# Approximate values from a learned model for materials that may not exist (not calculations)

Within ML-DD-RSH-CAM, $\mathrm{Vac_{As}}$ in KNaLiAs (space group Pmn2$_{1}$) (remark: further charges may be stable) is found to have a trap level E$_{t}$ − E$_{v}$ (+1/0) of 1.6 eV.

Within ML-r2SCAN, Mo$_{50}$Zr$_{32}$Co$_{18}$ amorphous alloy (at.%) (remark: a learned potential made the glass) is found to have a gravimetric density of 8.5 g/cc.